Values estimated by a neural network for possibly hypothetical materials (not first-principles results):

[ML-r2SCAN+rVV10] a-B–Si–O–N (22 at.% B, 18.7 at.% Si, 36.7 at.% O and 22.5 at.% N) (remark: a learned potential made the glass): formation energy E_f = -1.98 eV/atom